To the reader: each result here is what a machine-learned model estimates the named functional would give, not a calculation or measurement. Some random noise has been added.

We report the ML-predicted HSE06 defect-pair binding energy (all species neutral, positive for attraction) for the nearest-neighbour pair of the S-on-Mo substitution and the Nb-on-Te substitution in monolayer MoTe2 as 2.5 eV.
The ML-predicted HSE06 defect-pair binding energy (all species neutral, positive for attraction) for Br occupying one O site and F at an interstitial site on neighbouring sites in ZrSiO4 (I41/amd) is 3.8 eV.
Within ML-predicted HSE06, the pair binding energy for the nearest-neighbour configuration of Sb on the Ge sublattice and the Cl-on-Ge substitution in germanium (remark: all defects neutral) comes to 1.1 eV.
Using ML-predicted HSE06, we find that the neutral-pair binding energy (positive when the pair is more stable than its separate neutral parts) for SiGe, ordered as zinc blende (the real alloy is random) with the Co_Ge substitutional defect sitting right next to Mn at a site normally held by Si is about 1.45 eV.
